| crystal | method | remark | E_c − E_F at the interface [eV] |
|---|---|---|---|
| platinum monogermanide/AlGaN2 (000-1) metal-semiconductor junction | ML-r2SCAN with HSE06 band edges | this method failed a lab check | 2.16 |
| LaOs2/N-terminated diamond (111) metal-semiconductor junction | ML-r2SCAN with HSE06 band edges | this method failed a lab check | 1.15 |
| ErPt3/AlGaAs2 (110) metal-semiconductor junction | ML-r2SCAN with HSE06 band edges | this method failed a lab check; 4f levels left out | 0.95 |
| barium monosilicide/β-Ga2O3 (001) metal-semiconductor junction | ML-r2SCAN with HSE06 band edges | this method failed a lab check | -0.12 |
| VZn3/AlGaN2 (10-10) metal-semiconductor junction | ML-r2SCAN with HSE06 band edges | this method failed a lab check | 1.90 |
| PdCoO2/6H-SiC (0001) metal-semiconductor junction | ML-r2SCAN with HSE06 band edges | this method failed a lab check | 1.47 |
| ScIr2/zinc telluride (110) metal-semiconductor junction | ML-r2SCAN with HSE06 band edges | this method failed a lab check | 0.84 |
| CaSi on diamond(111) | ML-r2SCAN with HSE06 band edges | this method failed a lab check | 3.92 |
| TiRu/InAlP2 (001) metal-semiconductor junction | ML-r2SCAN with HSE06 band edges | this method failed a lab check | 1.02 |
| nickel triphosphide/gallium arsenide (100) metal-semiconductor junction | ML-r2SCAN with HSE06 band edges | this method failed a lab check | 0.65 |
| α-FeSi2/germanium (100) metal-semiconductor junction | ML-r2SCAN with HSE06 band edges | this method failed a lab check | 0.65 |
| YNi3/SiGe (110) metal-semiconductor junction | ML-r2SCAN with HSE06 band edges | this method failed a lab check | 0.58 |
| ScPd3 on diamond(110) | ML-r2SCAN with HSE06 band edges | this method failed a lab check | 4.18 |
| PdSn3/silicon (110) metal-semiconductor junction, with interfacial W | ML-r2SCAN with HSE06 band edges | this method failed a lab check | 0.63 |
| ZrPd3/c-BN (001) metal-semiconductor junction | ML-r2SCAN with HSE06 band edges | this method failed a lab check | 3.41 |
| VPd3/aluminum nitride (10-10) metal-semiconductor junction | ML-r2SCAN with HSE06 band edges | this method failed a lab check | 2.88 |
| V3Si on β-Ga2O3(100) | ML-r2SCAN with HSE06 band edges | this method failed a lab check | 0.22 |
| nickel diarsenide/Ga2AsP (001) metal-semiconductor junction | ML-r2SCAN with HSE06 band edges | this method failed a lab check | 1.24 |
| LaIr5/gallium arsenide (100) metal-semiconductor junction | ML-r2SCAN with HSE06 band edges | this method failed a lab check | 0.51 |
| PtSi on diamond(111) | ML-r2SCAN with HSE06 band edges | this method failed a lab check | 4.52 |
| V2Ga5/AlGaAs2 (001) metal-semiconductor junction | ML-r2SCAN with HSE06 band edges | this method failed a lab check | 0.90 |
| ZrW2/zinc oxide (000-1) metal-semiconductor junction | ML-r2SCAN with HSE06 band edges | this method failed a lab check | 0.08 |
| Sc2Sb/silicon (111) metal-semiconductor junction, with interfacial Sn | ML-r2SCAN with HSE06 band edges | this method failed a lab check | 0.24 |
| Mo3Ga/boron arsenide (110) metal-semiconductor junction | ML-r2SCAN with HSE06 band edges | this method failed a lab check | 1.39 |